# ML estimates for real and hypothetical materials (not simulated directly)

crystal & space group & theory & product of resistivity and electron mean free path along the least favourable axis [×10⁻¹⁶ Ω m²] \\
\hline
MgFe3V4 & R-3m & ML-r2SCAN & 30.6 \\
TaFeRuZn & I-4m2 & ML-r2SCAN & 38.0 \\
CrRh7As2Te2 & I4/mmm & ML-r2SCAN & 46.5 \\
SrLa2Au3 & P4/mmm & ML-r2SCAN & 20.8 \\
TaV3Co6 & P-1 & ML-r2SCAN & 30.4 \\
Ba4Sr8Mg2Zn3 & Cm & ML-r2SCAN & 74 \\
TaNiIrGa & I-4m2 & ML-r2SCAN & 129 \\
Y8Ti3Co16Si9Ge4 & P-6m2 & ML-r2SCAN & 73 \\
Hf7ScNb2Pd2Rh4 & Cmcm & ML-r2SCAN & 31.3 \\
LaYAl2Ag4 & R-3m & ML-r2SCAN & 17.2 \\
Pm3Cu4Sn2 & P-3m1 & ML-r2SCAN & 33.5 \\
CoNi5Pt6 & Immm & ML-r2SCAN & 9.2 \\